Estimates from a network trained on simulations for possibly hypothetical materials:

GeS2 (space group P21/c), Sb on Ge's site by an ML model of the study of a defect (r2SCAN+rVV10, against HSE06's band edges, with one trapped carrier's self-interaction removed) (remark: further charges may be stable) => defect's formation energy in mid-gap, under the growth that favours it 1.17 eV
LuTe3Y (space group Cmcm, orthorhombic), As_{Te}, Δμ at the growth limit of lowest defect ΔHf by ML-r2SCAN+rVV10 with HSE06 band edges (remark: further charges may be stable) => formation energy with Fermi level in mid gap 0.66 eV